compound & space group & system & theory & remark & result \\
\hline
face-centered cubic metallic silver & - & dilute limit of Pd doping & ML-DFT-r2SCAN & - & heat of solution from its element -0.22 eV \\
GaSb/Al0.0625In0.9375P on GaSb(001) & - & - & ML-HSE06 + SOC & this method failed a lab check & electron barrier from the first layer into the second -0.37 eV \\
NbTlCoPdPt4(001) & #59 & - & ML-DFT-r2SCAN & - & surface energy 0.67 J/m2 \\
BaSbMnTaO6 & #1 & evaluated at temperature T = 300 K & ML-r²SCAN+U & - & isotopically pure lattice thermal conductivity 1.90 W/(m K) \\
Pd3Y on SiO2 & - & - & ML-DFT-r2SCAN & a learned potential made the glass; this method failed a lab check & effective work function 4.09 eV \\
SrAg5 & P6/mmm & (10-10) surface & ML-DFT-r2SCAN & - & adsorption energy of H by r2SCAN -0.44 eV \\
Ibam SiSe2(110) on Fm-3m MgSe(100) & - & - & ML-r²SCAN+rVV10 with HSE06 band edges & - & valence offset (film less substrate) -1.17 eV \\
Sc2Co5ZnNi2 & #127 & - & ML-DFT-r2SCAN & - & resistivity at 300 K 32.4 μΩ cm \\
amorphous Al0.8Zn0.2O1.4 on SiGe & - & - & ML-r²SCAN with hybrid band edges & a learned potential made the glass; this method failed a lab check & electron barrier 1.49 eV \\
CoAl(110) on Sn-ended CaSnO3(010) (orthorhombic perovskite structure) & - & - & ML-r²SCAN+rVV10 & this method failed a lab check & work of separation 2.24 J/m² \\
amorphous Si92Hf8 oxide & - & - & ML-r²SCAN with HSE06's shift & a learned potential made the glass; this method failed a lab check & estimated Tauc gap 6.83 eV \\
crystalline Al on SiO2 & - & - & ML-DFT-r2SCAN & a learned potential made the glass; this method failed a lab check & effective work function 3.87 eV \\
Ca2Pt7InP3(118) & #119 & - & ML-DFT-r2SCAN & - & surface energy 1.20 J/m2 \\
BaMg2Ge2O7(001) & #15 & from the bulk band edges & ML-DFT-HSE06 & - & ionization potential 7.17 eV \\
melt-quenched amorphous silicon tantalum titanium oxide (Ta/(Si+Ta+Ti) = 0.21, Ti/(Si+Ta+Ti) = 0.14) & - & - & ML-DFT-r2SCAN & a learned potential made the glass & static dielectric constant 6.77 \\
a-Co-P-Ta-Cr (8 at.% P, 8 at.% Ta and 4 at.% Cr, balance Co) & - & - & ML-DFT-r2SCAN & a learned potential made the glass; the modulus is about 15% above a fully relaxed glass's & Young's modulus 163 GPa \\
TlBa2FeO5 & #36 & - & ML-r²SCAN+U & without LO-TO splitting & highest zone-center phonon 623 cm-1 \\
InSbSe & Pbam & interstitial Sb, in the growth that favours it most & ML-r²SCAN+rVV10 with HSE06 band edges & further charges may be stable & formation energy with Fermi level in mid gap 1.76 eV \\
CaF2(111)/ferroelectric orthorhombic HfO2(100) & - & - & ML-r²SCAN+rVV10 & this method failed a lab check & work of separation 1.56 J/m² \\
GaAs/InGaP (93.75% In), (001) orientation, at the in-plane lattice constant of InP & - & - & ML-HSE06 + SOC & this method failed a lab check & electron barrier from the first layer into the second 0.09 eV \\
BaTiF6 (barium fluorotitanate) & #166 & O_F & ML-DFT-HSE06 & further charges may be stable & transition level above valence band (0/-1) 3.55 eV \\
PtS2 monolayer contacted by PdTe2 & - & - & ML-r²SCAN+rVV10 with HSE06 band edges & this method failed a lab check & electron barrier 0.74 eV \\
ScNi2Bi(110) & #225 & - & ML-DFT-r2SCAN & - & work function 3.82 eV \\
β-AlIn0.5Ga0.5O3/β-Al1.5Ga0.5O3 on β-AlGaO3(−201) & - & - & an ML model of a dielectric-dependent hybrid + SOC & this method failed a lab check & hole barrier from the first layer into the second 0.73 eV \\
Cr & Im-3m & dilute Sn solute & ML-DFT-r2SCAN & - & heat of solution from its element 1.06 eV \\
LiSr3Tl & #59 & - & ML-r²SCAN+rVV10 & - & formation energy -0.24 eV/atom \\
melt-quenched amorphous Sb-Se-Si (24 at.% Se and 13 at.% Si, balance Sb) & - & - & ML-r²SCAN+rVV10 & a learned potential made the glass & Young's modulus 26.9 GPa \\
HfNbRh8 & #38 & - & ML-DFT-r2SCAN & - & bulk modulus 257 GPa \\
Ag2CdSiSeS3 & #8 & - & ML-DD-r²SCANH with spin-orbit coupling & - & estimated band gap 2.16 eV \\
Rb2RuCl6(20-1) & #12 & from the bulk band edges & ML-r²SCAN+U+rVV10 & - & ionization potential 6.07 eV \\
Zn2Ge2AsP3 & C2 & Mn on Ge's site & ML-DFT-HSE06 & further charges may be stable & transition level above valence band (0/-1) 0.31 eV \\
Sc(0001) on CaZrO3(001) (orthorhombic perovskite structure) & - & - & ML-r²SCAN+rVV10 & this method failed a lab check & work of separation 2.19 J/m² \\